Machine-learning estimates, not calculations

Within ML-predicted HSE06, a nearest-neighbor pair of an iron atom at an interstitial site and a Zr_Ga substitution in β-Ga2O3 is found to have a binding energy, neutral complex from neutral partners of 0.11 eV.

Within estimated HSE06, substitutional Ag on the C site adjacent to the Cl_C substitutional defect in 4H-SiC (remark: shallow levels aren't counted) is found to have a E(-1/-2) − E_VBM of 2.95 eV.